HfP2O7 (space group P-1); ML-r2SCAN shifted to the HSE06 gap; ideal solar conversion efficiency of a 0.5 micron thick PV cell without phonon-assisted absorption: 0.0 %